Sr3TaCu2Mo3O18 in P-1 was studied in ML-r²SCAN+U and HSE06, where its low-frequency dielectric constant equals 13.3.

Within ML-r²SCAN with HSE06 band edges, the interface between LaOs$_2$ and O-terminated diamond(111) (remark: this method failed a lab check) is found to have an n-type SBH of 4.05 eV.

Within ML-r²SCAN with HSE06 band edges, a Re-on-O antisite defect (Re$_\text{O}$) in bismuth zinc rhenium oxide (BiZnReO$_6$) in P2$_1$2$_1$2, No. 18 (remark: further charges may be stable) is found to have a (-1/0) defect level above the top of the valence band of 2.60 eV.

A Te substitutional on As (Te$_\text{As}$) in calcium arsenide (CaAs$_2$) in Pc, No. 7 was studied in ML-HSE06 hybrid DFT (remark: further charges may be stable), where its (-1/0) defect level above the top of the valence band equals 0.68 eV.

Within ML-r2SCAN meta-GGA, a (0001)-oriented hexagonal PrRh₄B surface in P6/mmm is found to have a DFT-r2SCAN OOH adsorption energy of 2.26 eV.

La$_2$Pt$_2$Al$_3$ intermetallic in C2/m, No. 12 was studied in ML-r2SCAN meta-GGA, where its unscreened plasma frequency equals 3.65 eV.

scandium vanadium nitride (ScV$_5$N$_3$) in Pmn2$_1$, No. 31 was studied in ML-r2SCAN meta-GGA, where its bulk modulus B$_0$ equals 234 GPa.

crystalline CoNi on top of amorphous HfO$_2$, with 4.5 interfacial O atoms per nm² was studied in ML-r2SCAN meta-GGA (remark: a learned potential made the glass), where its unrelaxed W$_{sep}$ equals 2.30 J m-2.

Mg$_2$B$_2$Os$_9$PdPt$_3$Rh$_5$ in Pmmm, No. 47 was studied in ML-r2SCAN meta-GGA, where its predicted bandgap energy equals 0.00 eV.

Sr$_6$Ca$_2$Mn$_2$Sn$_9$Ge$_8$ in P4/mmm, No. 123 was studied in ML-r2SCAN meta-GGA, where its bulk modulus B$_0$ equals 47.3 GPa.

Within ML-r²SCAN+rVV10, a-Ta$_{0.54}$Ti$_{0.24}$La$_{0.22}$O$_{2.16}$ (remark: a learned potential made the glass) is found to have a ρ of 6.75 g/cc.

Within ML-r2SCAN meta-GGA, Cd$_2$Fe$_2$Mo$_2$Pt$_7$ intermetallic in Pbcn, No. 60 is found to have a formation energy from the elements of -0.30 eV per atom.